Estimates, from a fitted model

For each compound: ML-estimated enthalpy of formation [eV/atom]; ML-estimated thermal conductivity k [W m⁻¹ K⁻¹]
CaNaN: -0.53 4.7
SnNi2: -0.23 30
Tl5K3O: -0.42 5.5
Zr7Ir10: -0.83 11
Cs2NbF7: -3.28 0.9
CsPb0.4Sn0.6I3: -1.05 0.30
Cd3Mo2Se3S4: -0.66 1.9
LiNa2BrO: -1.78 2.0
YbC4: -0.15 23
TiCuO3: -2.30 4.1
NiAs0.8P0.2O5.5H4: -1.29 2.3
Hf2As3Rh9: -0.68 6.1
Fd-3m Mo2O7: -1.80 5.9
Hf11Ge8: -0.79 9
Sb2Te5: -0.06 1.1
Cs6Re3CI22: -0.69 0.46
HfNiN2: -1.07 12
MoO6P2: -2.21 7.1
P4/mbm GaTe3: -0.28 1.0
YTiSbO6: -2.89 4.9
P42/mnm Ir0.77Co0.23O2: -0.91 48
Na3Gd2Fe5O12: -2.26 3.8
Sm5Tl24: -0.25 22
VBi2: -0.04 5.5
Yb2As7: -0.62 3.2
O15Y8: -3.47 7.9
PdBr4: -0.26 1.7
HoSb4S6Cl3: -0.87 0.70
HoBrO: -3.29 3.4
LiH2SCl: -0.92 1.6
CuNi6P4: -0.49 16
CeGe2O6: -2.52 6.6